formula, symmetry, method, estimated band gap [eV]
Li7Nb(SO4)6, R-3, ML-HSE06 hybrid DFT, 4.4